Estimates, from a fitted model

Columns: ML-estimated volume per atom [Å³]; ML-estimated formation enthalpy [eV/atom]
Tl₂Ce₃Se₆: 30 -1.69
Sr₂TmNbO₆: 13.8 -3.44
K3SeH: 28 -0.92
CrTeSe₂F₆: 17.6 -1.88
Na₃MoN₃: 15.2 -0.47
Nd₂Hg: 29 -0.40
La1.71Yb0.29O3: 16.9 -3.78
HoH₆Cr₂NO₉: 9.4 -1.65
Zn₂Mo₀.₉₈W₀.₀₂SeO₇: 14.0 -1.65
HoPtSb: 23 -1.29
Fe₂Cu₆SnAs₈O₃₀: 12.8 -1.35
KAlSi₂Mn₆O₅: 13.3 -1.65
RbEuPSe₄: 30 -1.19
Si₀.₀₅Ge₀.₉₅O₂: 12.6 -2.00
Y₃Mg₇As: 24 -0.38
Ca4H3N3BrCl: 16.5 -1.35
Li₁.₈Na₁.₂Sb (No. 225): 21 -0.66
SmSrNi4: 16.6 -0.27
Mg₃Si₄P₁₂ (No. 220): 18.6 -0.41
RbCu₃Ag₆F₁₃: 14.1 -1.57
Sc₂GaB₂Se₅: 21 -1.10
Cs2CaC6SO4: 17.6 -1.10
RbNiBP₂O₈: 12.7 -2.40
Ti₃Ge: 16.3 -0.48